Learned estimates of DFT results for known or invented materials.

ML-r²SCAN gives CsIn7B8O16 (space group Pnma) a shear modulus of 10.5 GPa. ML-r2SCAN with HSE06 band edges predicts that Y3Au2 in contact with ZnTe(110) (remark: this method failed a lab check) has an n-type SBH of 0.69 eV. ML-r2SCAN with HSE06 band edges gives Gd on Ca's site in Ca3SiO (space group Imma) (remark: further charges may be stable; 4f levels left out) a (1+/0) level relative to the valence band maximum of 0.59 eV. ML-r2SCAN with HSE06 band edges predicts that an Al atom occupying a Sn lattice site in Sc2SrSnS4 (space group No. 82) (remark: further charges may be stable) has a (0/1-) level relative to the valence band maximum of 1.07 eV.